Predictions of a model fitted to DFT for known or invented materials (not calculations).

a-Al25.8Si13.1Ta2O37.2N21.9 by ML-r2SCAN (remark: a learned potential made the glass) -> formation energy -2.28 eV/atom
a-SiAsSbS (atomic ratio Si:As:Sb:S = 22:13:10:55) by ML-r²SCAN+D3 (remark: a learned potential made the glass) -> formation energy -0.42 eV/atom
a-Si23.3Y10Sr2.5O64.2 by ML-r2SCAN (remark: a learned potential made the glass) -> formation energy -3.20 eV/atom
a-GeSiTe (atomic ratio Ge:Si:Te = 27:6:67) by ML-r²SCAN+D3 (remark: a learned potential made the glass) -> formation energy 0.06 eV/atom
amorphous Ta51Si49 oxynitride with 39% N by ML-r2SCAN (remark: a learned potential made the glass) -> formation energy -2.08 eV/atom
amorphous Sb15As18Si6S50Se11 by ML-r²SCAN+D3 (remark: a learned potential made the glass) -> formation energy -0.20 eV/atom
amorphous As55Sr45 oxynitride with 31% N by ML-r2SCAN (remark: a learned potential made the glass) -> formation energy -1.96 eV/atom
amorphous As43Ga22Se35 by ML-r²SCAN+D3 (remark: a learned potential made the glass) -> formation energy -0.24 eV/atom
a-Si30.4Al1.4Mg1.4La1O65.8 by ML-r2SCAN (remark: a learned potential made the glass) -> formation energy -2.94 eV/atom
amorphous Si75Y20Ti5 oxynitride with 9% N by ML-r2SCAN (remark: a learned potential made the glass) -> formation energy -2.90 eV/atom
amorphous Sb19Ga15Te66 by ML-r²SCAN+D3 (remark: a learned potential made the glass) -> formation energy -0.10 eV/atom
amorphous Si61Mg31Hf8 oxynitride with 31% N by ML-r2SCAN (remark: a learned potential made the glass) -> formation energy -2.31 eV/atom
a-Si33.5Sc1O59.6N5.9 by ML-r2SCAN (remark: a learned potential made the glass) -> formation energy -2.73 eV/atom
a-SiAsTe (atomic ratio Si:As:Te = 22:25:53) by ML-r²SCAN+D3 (remark: a learned potential made the glass) -> formation energy 0.07 eV/atom
amorphous Si21Sb8Te71 by ML-r²SCAN+D3 (remark: a learned potential made the glass) -> formation energy 0.03 eV/atom
a-Sc18.7Al11.2Ta5.2Si2.2O62.5 by ML-r2SCAN (remark: a learned potential made the glass) -> formation energy -3.32 eV/atom
a-AsTeS (atomic ratio As:Te:S = 30:46:24) by ML-r²SCAN+D3 (remark: a learned potential made the glass) -> formation energy 0.06 eV/atom
amorphous Si85Ta15 oxide by ML-r2SCAN (remark: a learned potential made the glass) -> formation energy -2.93 eV/atom
a-SbSeS (atomic ratio Sb:Se:S = 33:27:40) by ML-r²SCAN+D3 (remark: a learned potential made the glass) -> formation energy -0.13 eV/atom
a-GaSiSe (atomic ratio Ga:Si:Se = 27:10:63) by ML-r²SCAN+D3 (remark: a learned potential made the glass) -> formation energy -0.52 eV/atom
a-GeSiTe (atomic ratio Ge:Si:Te = 6:19:75) by ML-r²SCAN+D3 (remark: a learned potential made the glass) -> formation energy 0.05 eV/atom
a-AlGeTe (atomic ratio Al:Ge:Te = 12:21:67) by ML-r²SCAN+D3 (remark: a learned potential made the glass) -> formation energy -0.05 eV/atom
a-AsTeS (atomic ratio As:Te:S = 8:8:84) by ML-r²SCAN+D3 (remark: a learned potential made the glass) -> formation energy 0.05 eV/atom
a-GeAsTeSe (atomic ratio Ge:As:Te:Se = 23:17:44:16) by ML-r²SCAN+D3 (remark: a learned potential made the glass) -> formation energy 0.03 eV/atom